## NbSn2/Ge(111) stack
ML-r2SCAN meta-GGA results
interface energy: 0.84 J/m²

## MoO3 in P2_1/c, substitutional Ni impurity at the Mo site (Ni_Mo)
ML-r2SCAN with HSE06 band edges results
remark: further charges may be stable
transition level above valence band (0/-1): 1.61 eV